Calculated results with some random noise added

When the Mg–Y complex (Mg$_{\mathrm{Hf}}$–Y$_{\mathrm{Hf}}$) in orthorhombic hafnium dioxide (HfO$_{2}$) (Pca2$_{1}$) is calculated with approximate HSE (remark: the host may rearrange around Mg_Hf(0)), the pairing energy (neutral defects, energy released on pairing) is 1.03 eV.